Machine-learning estimates, not calculations

Al diffusing interstitially in InP (q=+3) was studied in ML-estimated DFT-HSE06, where its migration barrier equals 1.51 eV.